Approximate values from a learned model for materials that may not exist (not simulated directly):

When rhombohedral Ce₃Li₂NaSe₆ (space group R3̄m) is calculated with ML-DFT-HSE06, the optical permittivity ε_opt is 5.20.
We ran ML-DFT-r2SCAN on SnSi35C36 (space group P-3) and found that its ion-clamped dielectric constant (r²SCAN) is 6.82.